Surrogate-model predictions

surrogate r2SCAN predicts that F(Si) diffusing via V(Si) carrying total charge +1 in SiC in P63mc (4H) has a migration barrier of 6.78 eV.